Surrogate-model predictions for materials that may not exist

At the ML-r2SCAN+rVV10 level, C10H17Cl5ORuS2 (#2) shows a hole mass of 22.2 m_e.
According to ML-r2SCAN+rVV10, C12H21F2NO3Pd (#4) has a hole mass of 19.5 m_e.
At the ML-r2SCAN level, Th3Ga3P6N17 (#9) shows a hole mass of 3.4 m_e.
According to ML-r2SCAN, YbNbO4 (#13) has a hole mass of 5.4 m_e.
According to ML-r2SCAN+U, CoNi2SiO4 (#8) has a hole mass of 3.23 m_e.
At the ML-r2SCAN+rVV10 level, Zn3IO5F3 (#65) shows a hole mass of 1.83 m_e.
According to ML-r2SCAN+rVV10, C13H13NO3S (#2) has a hole mass of 9.7 m_e.
At the ML-r2SCAN+U+rVV10 level, MnFe3Tc8Se8O24 (C2/m) shows a hole mass of 5.0 m_e.
At the ML-r2SCAN level, Hf3UTe2O15 (#54) shows a hole mass of 3.6 m_e.
According to ML-r2SCAN+rVV10, averaged at 300 K, Mg5SiB2O10 (#4) has a mean hole mass of 7.2 mₑ.
According to ML-r2SCAN+rVV10, Cs8Na8Ag8I21Br3 (#2) has a hole mass of 2.22 m_e.
According to ML-r2SCAN+U, SrMn(CO3)2 (#2) has a hole mass of 8.6 m_e.
According to ML-r2SCAN+rVV10, Mn12H10Eu2O16 (#2) has a hole mass of 8.5 m_e.
According to ML-r2SCAN, TlDyP2S6 (P-1) has a hole mass of 1.53 m_e.
According to ML-r2SCAN+rVV10, Na2YScTe4 (P2/m) has a hole mass of 0.50 m_e.
According to ML-r2SCAN+rVV10, ErCr2BiP4S15 (#2) has a hole mass of 5.3 m_e.
According to ML-r2SCAN, SnMoPdWSe10 (#1) has a hole mass of 1.60 m_e.
At the ML-r2SCAN+rVV10 level, Cs3Al2P3 (#11) shows a hole mass of 1.79 m_e.
At the ML-r2SCAN+rVV10 level, C7H6WNO (#14) shows a hole mass of 7.2 m_e.
At the ML-r2SCAN+rVV10 level, Cs3La2PuTe3S3 (#12) shows a hole mass of 4.2 m_e.
At the ML-r2SCAN+rVV10 level, LaHBrCl (R3m) shows a hole mass of 2.74 m_e.
At the ML-r2SCAN+U level, NpNbO5 (P2221) shows a hole mass of 11.6 m_e.
According to ML-r2SCAN+rVV10, C5H8BF3N2 (#11) has a hole mass of 3.7 m_e.
At the ML-r2SCAN+U level, Co(ZnO)2(PO4)2 (#14) shows a hole mass of 7.3 m_e.
According to ML-r2SCAN+rVV10, Tb6ZnBr10 (#2) has a hole mass of 1.69 m_e.
According to ML-r2SCAN+rVV10, FrNa2PS4 (I-42m) has a hole mass of 2.21 m_e.
According to ML-r2SCAN, AgUS3 (#63) has a hole mass of 1.21 m_e.
According to ML-r2SCAN, averaged at 300 K, over all directions, C8H14O2N2 (#2) has a mean hole mass of 6.6 mₑ.
At the ML-r2SCAN+rVV10 level, NaLiSn2N2 (Pmc21) shows a hole mass of 1.06 m_e.
According to ML-r2SCAN+U, Sr10Sn2Fe3Mo5O30 (#2) has a hole mass of 4.5 m_e.
At the ML-r2SCAN level, Cu2MnTiS4 (#121) shows a hole mass of 2.33 m_e.
According to ML-r2SCAN, RbB5C (#144) has a hole mass of 0.53 m_e.